Estimates for ideal, clean interfaces

According to ML-estimated r²SCAN+rVV10, Pm3̄m TiTc (110) with an I4/mcm Ta₅Ge₃ (110) overlayer has a work of separation per unit area of 4.96 J m⁻².
According to ML-estimated r²SCAN+rVV10, P3̄m1 TiTe₂ (0001) with an I4/mcm W₅Si₃ (110) overlayer has a work of separation per unit area of 1.34 J m⁻².
At the ML-estimated r²SCAN+rVV10 level, I4/mmm TiH₂ (101) with a Fm3̄m InTe (100) overlayer shows a work of separation per unit area of 0.92 J m⁻².
At the ML-estimated r²SCAN+rVV10 level, Cmcm AgCuS (010) with a F4̄3m BeTe (110) overlayer shows a work of separation per unit area of 0.72 J m⁻².
According to ML-estimated r²SCAN+rVV10, F4̄3m ScPtSb (110) with an I4/mcm Co₂B (110) overlayer (remark: this method failed a lab check: work of separation) has a work of separation per unit area of 3.16 J m⁻².
According to ML-estimated r²SCAN+rVV10, I4₁/a SrAu₂O₄ (112) with a Pm3̄m LaZn (110) overlayer (remark: this method failed a lab check: work of separation) has a work of separation per unit area of 5.06 J m⁻².
According to ML-estimated r²SCAN+rVV10, P6₃/mmc Os (0001) with a P2₁3 PtAl (110) overlayer has a work of separation per unit area of 3.76 J m⁻².
At the ML-estimated r²SCAN+rVV10 level, Pnma Li₃PO₄ (100) with a Fm3̄m Au (111) overlayer (remark: this method failed a lab check: work of separation) shows a work of separation per unit area of 0.56 J m⁻².
At the ML-estimated r²SCAN+rVV10 level, Pm3̄m LaCd (110) with a Pnma Ir₂Si (010) overlayer shows a work of separation per unit area of 3.59 J m⁻².
According to ML-estimated r²SCAN+rVV10, Fm3̄m NdTe (100) with a Pm3̄m ScAl₃ (100) overlayer has a work of separation per unit area of 1.26 J m⁻².
At the ML-estimated r²SCAN+rVV10 level, Fd3̄m ZnAl₂O₄ (100) with an I4/mmm Pt₂Si (100) overlayer (remark: this method failed a lab check: work of separation) shows a work of separation per unit area of 1.63 J m⁻².
According to ML-estimated r²SCAN+rVV10, P2/c ScTaO4(010) on I-42m Zr3GeO8(001) has a work of separation per unit area of 2.65 J m⁻².